ML estimates for possibly hypothetical materials (not simulated directly):

When Ac₆SbS₅ (space group #12) is calculated with ML-r2SCAN+rVV10, the R(650 nm) is 26.6 %.

We ran ML-r²SCAN on Y₂PtIn₆ intermetallic (space group #164) and found that its R(650 nm) is 59.1 %.

When Sc₂Mn₉NbCu₉Au₁₂ (space group #44) is calculated with ML-r²SCAN, the R(650 nm) is 58.9 %.

We ran ML-r²SCAN on V4As3 (space group Cmcm) and found that its R(650 nm) is 50.1 %.